Surrogate-model predictions

| compound | system | method | binding energy (positive if bound) for V_Hf^4- + Fe_i^3+ ⇌ (V_Hf-Fe_i)^- [eV] |
|---|---|---|---|
| ferroelectric orthorhombic HfO2 | Hf monovacancy paired with an interstitial Fe atom | ML-estimated HSE06 | 4.88 |